Approximate values from a learned model for known or invented materials (not calculations).

Calculations on Ca2As2In (C2/m, No. 12) with ML-r²SCAN yield a volume of 26.3 Å3/atom.
With ML-HSE, we obtain for Be7TlAlGe7P16 (P-4, No. 81) a volume of 18.2 Å3/atom.
With ML-r²SCAN, we obtain for Sr4CaAg (P4/mmm, No. 123) a volume of 44.7 Å3/atom.
Calculations on Sr7BeGa16Te16Se16 (C2, No. 5) with ML-HSEsol yield a volume of 29.2 Å3/atom.